Task: estimate the ML-DFT-r2SCAN result for Hf25Sb15Te2S3 (P63/mcm, #193).
Answer: 400–700 nm absorption cross section per volume of a sphere in water in the small-particle limit 15.7 μm²/μm³

Task: estimate the ML-DFT-r2SCAN result for Ba2Rh3Au2B4 (Fmmm, #69).
Answer: 400–700 nm absorption cross section per volume of a sphere in water in the small-particle limit 17.7 μm²/μm³

Q: What does ML-DFT-r2SCAN give for NbSiGeAsP (C2/m, #12)?
A: The 400–700 nm absorption cross section per volume of a sphere in water in the small-particle limit is 7.94 μm²/μm³.

Q: What does ML-DFT-r2SCAN give for Sr4La6In27NiSb2 (P31m, #157)?
A: The 400–700 nm absorption cross section per volume of a sphere in water in the small-particle limit is 13.9 μm²/μm³.